Output of a DFT surrogate for materials that may not exist (not first-principles results):

When the trigonal Pt2Te3S(10-11) surface [P-3m1, no. 164] is calculated with ML-r2SCAN+rVV10, the surface energy γ is 0.66 J/m^2.

We ran ML-DFT-r2SCAN on Al and Si on each other's sites in ZrAlSi [Pnma] (charge: 0) and found that its close anti-site pair energy is 0.84 eV.

We ran ML-r2SCAN+rVV10 on monoclinic PaI5 (protactinium iodide) [C2/m, no. 12] and found that its me* is 13.1 m₀.

When cubic Na3InN2 (sodium indium nitride) [Ia-3, no. 206] is calculated with ML-G0W0 with spin-orbit coupling, the predicted band gap is 1.61 eV.